Estimates, from a fitted model

Columns: ML-estimated band gap [eV]; ML-estimated Debye temperature [kelvin]
Gd6Zr4Zn3P2O25: 5.1, 441
LiBi3(BrO2)2: 3.0, 201
Al0.1In0.53Ga0.3404Ni0.0296As: 0.9, 271
CdS0.94Te0.06: 2.3, 211
Mo0.11W0.89S2: 2.1, 264
AgCu0.97Ni0.03PtO4 (C2/m, No. 12): 0.8, 255
K4 Nb3 Se23 Sn3: 1.4, 163
Sr2ZnP2: 1.7, 314
Ag1 P2 S6 Sb1 (P-1, No. 2): 2.0, 218
F0.1Cl0.9: 3.4, 152
Cd2 Hg1 In2 S8 Zn2: 2.3, 226
NaIn4GaSi3Se14: 2.4, 202
Ce1 I7 Nd1 Rb1: 2.5, 113
Si0.9Sn0.1: 0.9, 500
As3 Sr2 V1: 0.55, 239
Cu2ZnSn0.43Ge0.57S4: 1.8, 328